# Learned estimates of DFT results for real and hypothetical materials (not calculations)

ML-r²SCAN run on tetragonal Hg1 Mg4 Rh5 (P4/mmm, no. 123) finished: localized surface plasmon resonance quality factor −ε_1/ε_2 at 633 nm = 0.36
ML-r²SCAN run on CaLaGdO (P4/mmm) finished: localized surface plasmon resonance quality factor −ε_1/ε_2 at 633 nm = 0.50
ML-r²SCAN run on LaMgPdSi2 (I-4m2) finished: localized surface plasmon resonance quality factor −ε_1/ε_2 at 633 nm = 0.00
ML-r²SCAN run on ThSi2Ni9AgPd3 (P4/mmm) finished: localized surface plasmon resonance quality factor −ε_1/ε_2 at 633 nm = 0.28
ML-r²SCAN run on trigonal N3 Ta2 Ti1 (P3̄m1, no. 164) finished: localized surface plasmon resonance quality factor −ε_1/ε_2 at 633 nm = 3.68
ML-r²SCAN run on tetragonal Al2 La1 Pd4 (I4/mmm, no. 139) finished: localized surface plasmon resonance quality factor −ε_1/ε_2 at 633 nm = 0.21
ML-r²SCAN run on tetragonal Ge15 Mo42 Ni2 Y4 Zr3 (P4/mmm, no. 123) finished: localized surface plasmon resonance quality factor −ε_1/ε_2 at 633 nm = 0.01
ML-r²SCAN run on tetragonal La1 Rh4 Zn8 (I4/mmm, no. 139) finished: localized surface plasmon resonance quality factor −ε_1/ε_2 at 633 nm = 0.29
ML-r²SCAN run on Ba4CaLaTiRh (P1) finished: localized surface plasmon resonance quality factor −ε_1/ε_2 at 633 nm = 0.29
ML-r²SCAN run on monoclinic Ir3 O8 (P2₁/c, no. 14) finished: localized surface plasmon resonance quality factor −ε_1/ε_2 at 633 nm = 0.23
ML-r²SCAN run on V2Ga3Al4 (C2/m) finished: localized surface plasmon resonance quality factor −ε_1/ε_2 at 633 nm = 0.00
ML-r²SCAN run on tetragonal Cr1 Ru1 Ta2 (P4/mmm, no. 123) finished: localized surface plasmon resonance quality factor −ε_1/ε_2 at 633 nm = 0.00
ML-r²SCAN run on HfNi3Ga2 (P63/mmc) finished: localized surface plasmon resonance quality factor −ε_1/ε_2 at 633 nm = 0.05
ML-r²SCAN run on tetragonal Fe1 Ga3 La4 (P4₂/m, no. 84) finished: localized surface plasmon resonance quality factor −ε_1/ε_2 at 633 nm = 0.09
ML-r²SCAN run on cubic Al1 Mo3 (Pm3̄n, no. 223) finished: localized surface plasmon resonance quality factor −ε_1/ε_2 at 633 nm = 0.00
ML-r²SCAN run on tetragonal Au1 Dy4 Ga1 (P4/mcc, no. 124) finished: localized surface plasmon resonance quality factor −ε_1/ε_2 at 633 nm = 0.31
ML-r²SCAN run on tetragonal Al3 Cr8 La2 Mg3 Si2 Y2 (P4̄m2, no. 115) finished: localized surface plasmon resonance quality factor −ε_1/ε_2 at 633 nm = 0.04
ML-r²SCAN run on orthorhombic Ag1 Au1 Ga5 Zr5 (Pmma, no. 51) finished: localized surface plasmon resonance quality factor −ε_1/ε_2 at 633 nm = 0.00
ML-r2SCAN+rVV10 run on monoclinic Ni2 Pd1 Te6 (C2/m, no. 12) finished: localized surface plasmon resonance quality factor −ε_1/ε_2 at 633 nm = 0.53
ML-r²SCAN run on tetragonal Co5 Mg4 Nb1 (P4/mmm, no. 123) finished: localized surface plasmon resonance quality factor −ε_1/ε_2 at 633 nm = 0.10
ML-r²SCAN run on Mo2Rh9Zn (P4/mmm) finished: localized surface plasmon resonance quality factor −ε_1/ε_2 at 633 nm = 0.23
ML-r²SCAN run on Sr4SiSe2 (P21/m) finished: localized surface plasmon resonance quality factor −ε_1/ε_2 at 633 nm = 0.00
ML-r²SCAN run on monoclinic Cu2 Ni5 Si1 (Pc, no. 7) finished: localized surface plasmon resonance quality factor −ε_1/ε_2 at 633 nm = 0.51
ML-r²SCAN run on triclinic Ag4 Co3 Mg4 Zn11 (P1̄, no. 2) finished: localized surface plasmon resonance quality factor −ε_1/ε_2 at 633 nm = 0.34